Every entry in this file is a machine-learned estimate of what the listed functional would return, not a calculated or measured result. Some random noise has been added.

The estimated r2SCAN prediction for the work of separation of a film of TiN (001) on PtSi (011) with hydrogen at a coverage of 1/4 ML at the interface (remark: not checked against measurements) is 0.1 J m⁻².
The binding energy of the complex (positive if bound) for neutral defects for a fluorine atom occupying a phosphorus lattice site paired with the lithium interstitial in ZB InP, according to estimated HSE06, is 1.2 eV.
Estimated HSE06 predicts the Eb (isolated defects minus complex) for neutral pair from neutral constituents for Be at the Al position next to Sc at the Al position in rhombohedral perovskite AlLaO3 to be about 0.93 eV.
Within estimated HSE06, the binding energy (neutral pair from neutral constituents, energy cost of separating the pair) for a tantalum interstitial defect adjacent to a vanadium interstitial defect in zinc blende Si₀.₅Ge₀.₅ (modeled as an ordered alloy) comes to about 1.0 eV.
Estimated r2SCAN puts the interface segregation energy (referenced to the dopant inside the semiconductor, negative if the best interface site attracts it) for a substitutional magnesium atom at the interface of Ge (111) with an overlayer of HfC (remark: an idealized interface) at -1.5 eV.
Estimated HSE06 binding energy (positive if they attract) (between neutral defects) for La_{Si}-W_{i} in zincblende Si0.5Ge0.5 (an ordered alloy): about 2.1 eV.
The entry for the Nb_Zn–As_Te complex in zinc telluride (ZnTe) records the estimated HSE06 E_bind (neutral defects, energy cost of separating the pair) as 2.3 eV.
